Machine-learning estimates for materials that may not exist (not simulated directly):

We ran ML-HSEsol on orthorhombic TiLu2Ca7O12 (Cmme) and found that its predicted E_gap is 4.6 eV.
When triclinic C17H13NO4 (P1) is calculated with ML-HSE06 hybrid DFT, the predicted E_gap is 3.3 eV.
We ran ML-HSE06 hybrid DFT on orthorhombic VNb2O5 (Cmcm) and found that its predicted E_gap is 0.4 eV.
We ran ML-HSE06 hybrid DFT on Cs2KAlBr3Cl3 (P-4m2) and found that its predicted E_gap is 5.3 eV.
We ran ML-HSE06 hybrid DFT on monoclinic CaSiP2 (C2/c) and found that its predicted E_gap is 1.6 eV.
We ran ML-HSE06 hybrid DFT on hexagonal AuPdCu4O5 (P63/mmc) and found that its predicted E_gap is 0.0 eV.
When monoclinic C14H12ClNO (Pc) is calculated with ML-HSE06 hybrid DFT, the predicted E_gap is 3.8 eV.
We ran ML-HSE06 hybrid DFT on monoclinic Pt3MgGe2 (C2/m) and found that its predicted E_gap is 0.0 eV.